{"formula": "Y2GeAt2", "sg": "R-3m", "case": "temperature: 300", "xc": "ML-r2SCAN+rVV10", "direction-averaged phonon thermal conductivity of the isotopically pure crystal at 300 K from the Boltzmann transport equation with r2SCAN [W/(m·K)]": 4.2}
{"formula": "amorphous SiCN:H (21 at.% Si, 37 at.% C, 10 at.% N and 32 at.% H, ρ = 2.119 g/cm³)", "xc": "ML-r2SCAN+rVV10", "remark": "a learned potential made the glass", "Young's modulus (Y) [GPa]": 129}
{"formula": "amorphous Zr90Al10 oxynitride with 40% N", "xc": "ML-r2SCAN+rVV10", "remark": "a learned potential made the glass", "Young's modulus (Y) [GPa]": 151}
{"formula": "GaNiO(AsO4)", "sg": "P-1", "xc": "ML-r2SCAN+U", "electron band mass [mₑ]": 0.36}
{"formula": "V4Ga21Mo35N8", "sg": "P321", "xc": "ML-r²SCAN", "predicted energy band gap [eV]": 0.00}
{"formula": "SrHfS3", "sg": "Pnma", "case": "Nb_Hf center", "xc": "ML-HSE06", "remark": "further charges may be stable", "trap level Et − Ev (+/0) [eV]": 1.39}
{"formula": "Sr2Ag3Al", "sg": "Cm", "xc": "ML-r²SCAN", "plasma energy ħω_p (r2SCAN) [eV]": 3.34}
{"formula": "CuAu(101) in contact with Sc2Si2O7(110)", "xc": "ML-r2SCAN+rVV10 with HSE06 band edges", "Schottky barrier to the conduction band [eV]": 2.22}